Surrogate-model predictions

Formula; Symmetry; Case; Method; Migration barrier [eV]
rock-salt tantalum carbide; Fm3̄m, no. 225; Lu–vacancy pair moving on the C sublattice; surrogate r2SCAN meta-GGA; 4.21